Estimated by a model fitted to DFT

{"compound": "tetragonal NbAs(103) covered by tetragonal Zr₃Si(110)", "method": "ML-predicted r²SCAN+rVV10", "work per unit area to separate the interface into two free surfaces [J m-2]": 3.4}
{"compound": "Pnnm NiSb2(010) on Pnma Ir2Si(010)", "method": "ML-predicted r²SCAN+rVV10", "work per unit area to separate the interface into two free surfaces [J m-2]": 2.2}
{"compound": "orthorhombic SrSnO₃(010) covered by fcc Co(100)", "method": "ML-predicted r²SCAN+rVV10", "remark": "this method failed a lab check: work of separation", "work per unit area to separate the interface into two free surfaces [J m-2]": 2.2}
{"compound": "half-Heusler LiAlSi(110) covered by orthorhombic SrHfO₃(001)", "method": "ML-predicted r²SCAN+rVV10", "work per unit area to separate the interface into two free surfaces [J m-2]": 1.9}
{"compound": "Pb(001) in contact with Nb-terminated aluminium diboride-type NbB₂(0001)", "method": "ML-predicted r²SCAN+rVV10", "remark": "this method has passed no lab check, and failed one on pairs that react", "reversible work per unit area to separate the interface into two free surfaces [J m-2]": 2.6}
{"compound": "Cd(0001) in contact with spinel-type MgGa₂O₄(001)", "method": "ML-predicted r²SCAN+rVV10", "remark": "this method failed a lab check: a work of adhesion's change between two substrates", "reversible work per unit area to separate the interface into two free surfaces [J m-2]": 0.5}
{"compound": "hexagonal TiSe(101̄0) covered by orthorhombic CaTi₂O₄(001)", "method": "ML-predicted r²SCAN+rVV10", "work per unit area to separate the interface into two free surfaces [J m-2]": 0.9}
{"compound": "monoclinic In₂Ge₂O₇(010) covered by TiSi₂(010) (Cmcm)", "method": "ML-predicted r²SCAN+rVV10", "remark": "this method failed a lab check: work of separation", "work per unit area to separate the interface into two free surfaces [J m-2]": 2.5}
{"compound": "orthorhombic ZrGe₂(021) covered by tetragonal Y₂BiO₂(103)", "method": "ML-predicted r²SCAN+rVV10", "work per unit area to separate the interface into two free surfaces [J m-2]": 1.6}
{"compound": "orthorhombic NbB(001) covered by monoclinic Sr₂Ru₃O₁₀(100)", "method": "ML-predicted r²SCAN+rVV10", "work per unit area to separate the interface into two free surfaces [J m-2]": 3.2}
{"compound": "Al(111) on TiSi2(001) (C54 structure)", "method": "ML-predicted r²SCAN+rVV10", "remark": "this method has passed no lab check, and failed one on pairs that react", "reversible work per unit area to separate the interface into two free surfaces [J m-2]": 2.4}
{"compound": "I4/mcm TiSb2(112) on P63/mmc Na3Sb(0001)", "method": "ML-predicted r²SCAN+rVV10", "remark": "this method failed a lab check: work of separation", "work per unit area to separate the interface into two free surfaces [J m-2]": 0.9}
{"compound": "chalcopyrite AgAlTe₂(110) covered by tetragonal Sn(101)", "method": "ML-predicted r²SCAN+rVV10", "remark": "this method failed a lab check: work of separation", "work per unit area to separate the interface into two free surfaces [J m-2]": 0.5}
{"compound": "trirutile ZnSb₂O₆(100) covered by cubic NaF(100)", "method": "ML-predicted r²SCAN+rVV10", "work per unit area to separate the interface into two free surfaces [J m-2]": 0.3}
{"compound": "P4/nmm CuMnAs(001) on R-3m SrSn2As2(0001)", "method": "ML-predicted r²SCAN+rVV10", "work per unit area to separate the interface into two free surfaces [J m-2]": 1.4}
{"compound": "P6/mmm AlB2(10-11) on Pa-3 PdAs2(111)", "method": "ML-predicted r²SCAN+rVV10", "work per unit area to separate the interface into two free surfaces [J m-2]": 2.1}
{"compound": "antifluorite Rh₂P(111) covered by tetragonal VNi₃(001)", "method": "ML-predicted r²SCAN+rVV10", "work per unit area to separate the interface into two free surfaces [J m-2]": 3.7}
{"compound": "hexagonal TaS₂(0001) covered by trigonal Ta₂C(0001)", "method": "ML-predicted r²SCAN+rVV10", "work per unit area to separate the interface into two free surfaces [J m-2]": 2.8}
{"compound": "cubic SrO(100) covered by rhombohedral SrSn₂As₂(0001)", "method": "ML-predicted r²SCAN+rVV10", "remark": "this method failed a lab check: work of separation", "work per unit area to separate the interface into two free surfaces [J m-2]": 0.4}
{"compound": "cubic ZrO₂(111) covered by orthorhombic PdF₄(100)", "method": "ML-predicted r²SCAN+rVV10", "work per unit area to separate the interface into two free surfaces [J m-2]": 1.7}
{"compound": "P4/mbm Ta3B2(110) on Cmc21 Si2N2O(010)", "method": "ML-predicted r²SCAN+rVV10", "remark": "this method failed a lab check: work of separation", "work per unit area to separate the interface into two free surfaces [J m-2]": 3}
{"compound": "cubic LuNiSb(110) covered by tetragonal Pr₂O₂Te(103)", "method": "ML-predicted r²SCAN+rVV10", "work per unit area to separate the interface into two free surfaces [J m-2]": 1.2}
{"compound": "Fe(110) in contact with Co2Si-type Ni₂Si(101)", "method": "ML-predicted r²SCAN+rVV10", "remark": "this method has passed no lab check, and failed one on pairs that react", "reversible work per unit area to separate the interface into two free surfaces [J m-2]": 4.6}
{"compound": "TiO₂(101) (P4₂/mnm) covered by rhombohedral Pt₃Te₄(0001)", "method": "ML-predicted r²SCAN+rVV10", "remark": "this method failed a lab check: work of separation", "work per unit area to separate the interface into two free surfaces [J m-2]": 0.3}